# Approximate values from a learned model for materials that may not exist

1. C$_{18}$H$_{38}$N$_4$O$_7$ in C2: ML-r2SCAN+rVV10 enthalpy of formation -0.37 eV/atom
2. 2L-ZnPSe$_3$: ML-r2SCAN+rVV10 (remark: this method failed a lab check) work of separation W$_{sep}$ 0.260 J m-2
3. V$_4$Ga$_3$O$_{12}$ in Cm: ML-r2SCAN+U and HSE06 static dielectric constant κ 23.6
4. Ba3Hf2O7 in I4/mmm, O vacancy: ML-DD-RSH-CAM (remark: further charges may be stable) (1+/0) charge transition level above the VBM 5.18 eV
5. BaMoO$_2$F in P4/mmm: ML-hybrid DFT (HSE06) estimated band gap 1.94 eV
6. a-S-Si-Sb (28 at.% Si and 28 at.% Sb, balance S): an ML model of a learned potential mass per unit volume 2.96 g/cc
7. LiCdCoF$_6$ in C2/c: ML-r2SCAN+U (remark: without LO-TO splitting) highest phonon wavenumber at q = 0 (without LO–TO splitting) 572 cm-1
8. monoclinic TaON(11$\bar{1}$)/orthorhombic Ca$_2$SnO$_4$(101) heterojunction: ML-r2SCAN+rVV10 with HSE06 band edges valence band discontinuity ΔE$_v$ (positive if higher in TaON) 1.00 eV